formula	symmetry	case	method	remark	result
1L-HfSe2 supported on VTe2	-	-	ML-r²SCAN+rVV10	-	energy per unit area to separate the interface into unrelaxed slabs 0.27 J/m²
Rh3Fe3Al	C2/m, #12	-	ML-r2SCAN meta-GGA	-	ΔEf -0.37 eV atom⁻¹
Rb2SnS2	P-1, #2	(011) slab	ML-r²SCAN+rVV10	-	ionization potential 3.59 eV
Pm-3m BaNbO3(110) on F-43m BeS(110)	-	-	ML-r²SCAN+rVV10	this method failed a lab check	ideal work of separation 1.12 J/m²
TmAu(110) [Pm-3m]/Pb2ZrTiO6(100) [I4mm] [perovskite (110)] stack	-	-	ML-r²SCAN+rVV10 with HSE06 band edges	this method failed a lab check; 4f levels left out	φBn 0.56 eV
AgRhS4	P2/m, #10	-	ML-HSE06 hybrid DFT	-	predicted band-gap energy 0.14 eV
film of In(101) on bixbyite-type Sc2O3(110)	-	-	ML-r²SCAN+rVV10	this method failed a lab check	ideal work of separation 0.71 J/m²
MnN2O2	P1, #1	-	ML-HSE06 hybrid DFT	-	static εr 6.53
film of amorphous Nb0.6B0.4O2.1 on Si	-	-	ML-r²SCAN with hybrid band edges	a learned potential made the glass; this method failed a lab check	ΔEc (Nb0.6B0.4O2.1 relative to Si) 0.41 eV
Zn0.625Hg0.375S/Ga0.125In0.875P (substrate: GaAs(110))	-	-	ML-HSE06 + spin-orbit coupling	this method failed a lab check	VBO (Hg0.375Zn0.625S relative to In0.875Ga0.125P) -0.77 eV
Sr0.5Pb0.5ZrO3/SrHfO3 on LaInO3(001)	-	-	an ML model of a dielectric-dependent hybrid + spin-orbit coupling	this method failed a lab check	CBO (SrHfO3 relative to Sr0.5Pb0.5ZrO3) 0.80 eV
BiSbRh2Se6	Pnma	-	ML-r2SCAN meta-GGA	-	ΔEf -0.45 eV atom⁻¹